# Output of a DFT surrogate for real and hypothetical materials (not calculations)

ML-r2SCAN+rVV10 run on VTe2/1L-phosphorene contact finished: unrelaxed work of separation W_sep = 0.30 J m⁻²
ML-r2SCAN+rVV10 run on Au(111)/1L-SnO contact finished: unrelaxed work of separation W_sep = 1.12 J m⁻²
ML-r2SCAN+rVV10 run on Nb(110)/1L-PtTe2 contact finished: unrelaxed work of separation W_sep = 2.02 J m⁻²
ML-r2SCAN+rVV10 run on Ti3C2Cl2/1L-phosphorene contact finished: unrelaxed work of separation W_sep = 0.26 J m⁻²
ML-r2SCAN+rVV10 run on Ti(10-11)/1L-arsenene contact finished: unrelaxed work of separation W_sep = 5.30 J m⁻²
ML-r2SCAN+rVV10 run on Au(111)/1L-TiS3 contact finished: unrelaxed work of separation W_sep = 0.64 J m⁻²
ML-r2SCAN+rVV10 run on monolayer SnS on Ir(110) finished: unrelaxed work of separation W_sep = 3.60 J m⁻²
ML-r2SCAN+rVV10 run on monolayer SnSe on NbN(100) finished: unrelaxed work of separation W_sep = 1.52 J m⁻²
ML-r2SCAN+rVV10 run on AuAl2(111)/1L-PbI2 contact finished: unrelaxed work of separation W_sep = 0.26 J m⁻²
ML-r2SCAN+rVV10 run on monolayer MoSi2N4 on TiC(100) finished: unrelaxed work of separation W_sep = 0.39 J m⁻²
ML-r2SCAN+rVV10 run on CoSi2(111)/1L-SnO contact finished: unrelaxed work of separation W_sep = 1.21 J m⁻²
ML-r2SCAN+rVV10 run on Ti2CCl2/1L-MoS2 contact finished: unrelaxed work of separation W_sep = 0.30 J m⁻²
ML-r2SCAN+rVV10 run on Pt(111)/1L-ZrNCl contact finished: unrelaxed work of separation W_sep = 0.40 J m⁻²
ML-r2SCAN+rVV10 run on TaS2/1L-SnS contact finished: unrelaxed work of separation W_sep = 0.44 J m⁻²
ML-r2SCAN+rVV10 run on monolayer Bi2Te3 on Hf(0001) finished: unrelaxed work of separation W_sep = 3.29 J m⁻²
ML-r2SCAN+rVV10 run on monolayer α-In2Se3 (octahedral In down) on Pd(110) finished: unrelaxed work of separation W_sep = 1.82 J m⁻²